According to ML-r²SCAN+rVV10, Li11Ge2Se4 [P4mm] has a plasma frequency of 2.74 eV.